ML-r²SCAN+rVV10 with HSE06 band edges gives P6222 TaGe2(0001) on Cc Ga2Se3(010) (remark: this method failed a lab check) an electron barrier height of 0.93 eV.
ML-DFT (r2SCAN) predicts that the (010) face of GaBiBaO4 in Cmc2_1 has an IP of 4.97 eV.
ML-hybrid DFT (HSE06) gives a hydrogen interstitial (H_{i}) in CeO2 in Fm-3m (remark: further charges may be stable) a (+1/0) CTL above the VBM of 2.95 eV.
ML-DFT (r2SCAN) predicts that Tl and Pb on each other's sites in Rb2Tl2PbO6 in C2/m (charge: 0) has an antisite pair formation energy (nearby sites) of 0.45 eV.